Estimated by a model fitted to DFT

## bixbyite indium oxide (No. 206), interstitial Mo diffusion, 1+ charge state
estimated r²SCAN results
migration barrier: 1.36 eV

## fluorite-type nickel disilicide (No. 225), diffusion of the Bi_Ni-v_Ni complex
ML-estimated r²SCAN results
migration barrier: 3.52 eV

## anatase titanium dioxide (No. 141), diffusion of the As_Ti-v_Ti complex, 3- charge state
ML-predicted HSE results
migration barrier: 2.63 eV

## 3C-silicon carbide (No. 216), interstitial Co diffusion, neutral charge state
ML-r²SCAN results
migration barrier: 1.61 eV

## zinc oxide (ZnO), interstitial Se diffusion, 2+ charge state
ML-predicted r²SCAN results
migration barrier: 0.85 eV

## diamond-cubic carbon (No. 227), interstitial Ga diffusion, 3+ charge state
ML-predicted r²SCAN results
migration barrier: 2.5 eV

## germanium (Ge), interstitial K diffusion, 1+ charge state
ML-r²SCAN results
migration barrier: 1.34 eV

## rock-salt titanium carbide (No. 225), diffusion of the Cr_Ti-v_Ti complex
ML-r²SCAN results
migration barrier: 5.21 eV